{"compound": "film of Rh3Zr on a-HfO2", "method": "ML-r2SCAN", "remark": "a learned potential made the glass; this method failed a lab check", "EWF [eV]": 4.28}
{"compound": "Rb2ZnBiH(30-1)", "space_group": "P2_1/m", "method": "ML-r2SCAN+rVV10", "ionization potential (IP) [eV]": 3.23}
{"compound": "C15H13N3O5SZn", "space_group": "P-1", "method": "ML-r2SCAN", "remark": "without LO-TO splitting", "ω_max(Γ) [1/cm]": 3354}
{"compound": "TlGaY2S6", "space_group": "C2/c", "method": "ML-r2SCAN", "predicted bandgap energy [eV]": 1.30}
{"compound": "Ba2CrS4", "space_group": "Pnma", "method": "ML-r2SCAN", "electron effective mass m* [mₑ]": 1.54}
{"compound": "amorphous SiYTaOxNy (Si:Y:Ta = 53:36:11, O:N = 90:10)", "method": "ML-HSE06", "remark": "a learned potential made the glass", "predicted E_g (with band tails) [eV]": 4.67}
{"compound": "YTe in contact with AlGaN2(0001)", "method": "ML-r2SCAN with HSE06 band edges", "remark": "this method failed a lab check", "E_c − E_F at the interface [eV]": 0.86}
{"compound": "chromium in copper at 900 K", "method": "ML-r2SCAN", "segregation free energy at grain boundaries (ΔF_seg) [eV]": -0.30}
{"compound": "Mg3Ti5Ga6HC10", "space_group": "Cm", "system": "neutral Va_{Ti}, under titanium-rich conditions", "method": "ML-r2SCAN", "E_f [eV]": 5.26}
{"compound": "Cd2H3Br(01-11)", "space_group": "P-3m1", "method": "ML-r2SCAN", "ionization potential (IP) [eV]": 5.99}
{"compound": "SrBeO2", "space_group": "Pnma", "method": "ML-r2SCAN", "mean linear CTE at room temperature [ppm/°C]": 10.9}
{"compound": "La2Mg(SeO3)4", "space_group": "P21/c", "system": "Mg and La on each other's sites, charge: 0", "method": "ML-r2SCAN", "total energy change on exchanging the positions of two nearby atoms [eV]": 1.83}